Estimated by a model fitted to DFT

compound; theory; remark; work of separation [J/m²]
Fm-3m LaTe(100) on P63/mmc Na3Sb(0001); ML-predicted r²SCAN+rVV10; this method failed a lab check: work of separation; 0.45